Machine-learning estimates, not calculations

ML-r2SCAN+rVV10 gives a copper(111)/potassium tantalate (110) stack (remark: this method failed a lab check: a work of adhesion's change between two substrates) a work of separation of 0.87 J/m². ML-r2SCAN+rVV10 gives a film of chromium(110) on Ca2PI(0001) (remark: this method failed a lab check: work of separation) a work of separation of 0.54 J/m². ML-r2SCAN+rVV10 gives a film of HfW2(100) on Cr5B3(001) a work of separation of 5.82 J/m². ML-r2SCAN+rVV10 gives a film of lithium hydride (100) on thallium chloride (110) a work of separation of 0.34 J/m². ML-r2SCAN+rVV10 gives a film of niobium carbide (100) on magnesium antimonate (100) (remark: this method failed a lab check: work of separation) a work of separation of 1.92 J/m². ML-r2SCAN+rVV10 gives P41212 SiO2(101) on R-3 CaPtF6(01-12) a work of separation of 1.74 J/m². ML-r2SCAN+rVV10 predicts that a film of tantalum dioxide (101) on magnesium telluride (10-10) (remark: this method failed a lab check: work of separation) has a work of separation of 0.64 J/m². ML-r2SCAN+rVV10 gives a film of NbIr3(111) on pentavanadium trisilicide (110) a work of separation of 5.44 J/m². ML-r2SCAN+rVV10 gives a film of triiron aluminide (100) on LiTl(110) a work of separation of 1.88 J/m². ML-r2SCAN+rVV10 predicts that Fm-3m NaI(100) on P63mc BeO(11-20) has a work of separation of 0.29 J/m². ML-r2SCAN+rVV10 predicts that a film of InPS4(100) on indium nitride (11-20) has a work of separation of 0.71 J/m². ML-r2SCAN+rVV10 gives Au(111) on WSi2(001) (molybdenum disilicide structure) (remark: this method has passed no lab check, and failed one on pairs that react) a work of separation of 2.58 J/m².